# Predictions of a model fitted to DFT for possibly hypothetical materials (not calculations)

## amorphous Hf61Zr25S14 oxide
ML-r2SCAN+rVV10 results
remark: a learned potential made the glass
per-atom formation energy: -3.5 eV atom⁻¹

## Rb3N2F9 in P321
ML-HSE06 results
predicted band gap: 6.0 eV

## CaAg2Sn in No. 166
ML-HSE06 results
predicted band gap: 0.0 eV

## crystalline Ta3Mo on amorphous ZrO2 with 4.5 O/nm² between them
ML-r2SCAN results
remark: a learned potential made the glass; this method failed a lab check
gate electrode EWF: 3.8 eV

## Cs4Ag2BiSb in No. 38, Sb vacancy migration, ion charge: -3, path: the easiest
ML-r2SCAN+rVV10 on a learned potential's paths results
diffusion energy barrier: 1.3 eV

## TbMoO4Cl in No. 44, (211)-oriented surface
ML-RPBE results
RPBE adsorption energy of OH: 1.4 eV

## Y16MgIn3Fe4 in No. 81, Fe vacancy migration, path: the easiest
ML-r2SCAN on a learned potential's paths results
diffusion energy barrier: 1.5 eV

## Ti2Mn9Rh in No. 123, neutral vacant Rh site (VRh), Rh-rich limit
ML-r2SCAN results
formation energy E_f: 2.7 eV

## ZnHf(BO3)2 in No. 148
an ML model of an optimally tuned hybrid with spin-orbit coupling results
predicted band gap: 7.7 eV

## bcc gold, Ru in dilute solid solution
ML-r2SCAN results
ΔH_sol (elemental solute reference): 1.4 eV

## Al2O3–Tc3Ta interface
ML-r2SCAN results
remark: a learned potential made the glass
unrelaxed work of separation: 2.4 J/m²

## β-BeO2H2 (101) on TiSi2-type RuAl2 (111)
ML-r2SCAN+rVV10 with HSE06 band edges results
valence band offset of BeO2H2 with respect to RuAl2: -5.8 eV